glassy Ba₀.₅₄Bi₀.₄₆O₀.₄₉N₀.₄₉
functional: ML-r2SCAN with HSE06's shift
remark: a learned potential made the glass; this method failed a lab check
optical constant n at 633 nm: 2.236

AlCa₃La₂Pd₆Zn₂ in P3̄m1, #164
functional: ML-DFT (r2SCAN)
vt: 1.77 km s⁻¹

CaCuGe₂Li in I4̄m2, #119
functional: ML-DFT (r2SCAN)
reflectance dip wavelength: 609 nm

AuB₂V₂ in Immm, #71
functional: ML-DFT (r2SCAN)
(ρλ)_max (worst transport axis): 22.4 ×10⁻¹⁶ Ω m²

BeHfS₅Sr₂ in Cmc2₁, #36
functional: ML-DFT (r2SCAN)
longitudinal piezoelectric g constant maximised over direction: 53 mV m/N

Sn (100)/ZrN (001)
functional: ML-r2SCAN+rVV10
remark: this method failed a lab check
adhesion work (no more than twice the surface energy of the metal): 1.20 J/m2

BiNiO2Br in P21/m
functional: ML-DD-r2SCANH with spin-orbit coupling
Eg^dir − Eg (DD-r2SCANH): 0.132 eV

Mn3Ni4Al in I4/mmm
functional: ML-DFT (r2SCAN)
degree of transport spin polarisation: 74 %

NdPt₇ in Fm3̄m, #225
functional: ML-DFT (r2SCAN)
root mean square (RMS) electron velocity on the Fermi surface: 3.95 ×10⁵ m/s

CaP₂SrZn in Cmc2₁, #36
functional: ML-r2SCAN+rVV10
specific heat capacity at constant volume cV (T = 298 K): 0.452 J/g·K

Na2Ac2Zr2Ti3O14 in P21
functional: ML-r2SCAN shifted to the HSE06 gap
ideal solar cell efficiency η (thickness L = 0.5 μm, direct absorption): 0.0 %

Au₃Pd₃SrW₄ in R3̄m, #166
functional: ML-DFT (r2SCAN)
highest plasma frequency ωp in any direction: 4.13 eV

Br₁₂Cs₃Gd₂K₃ in I4₁/amd, #141
functional: ML-r2SCAN+rVV10
energy difference from the first conduction band to the next with the same spin: 0.01 eV

Pd12Mn3Ag in P4/mmm
functional: ML-DFT (r2SCAN)
lightness (L*): 81.9

Na3SbTe3 in P213
functional: ML-r2SCAN+rVV10
energy offset between the first and second valence bands: 0.000 eV

CoGeLu in P4/nmm, #129, neutral Co vacancy, Co-rich conditions
functional: ML-DFT (r2SCAN)
formation energy without structural relaxation: 0.95 eV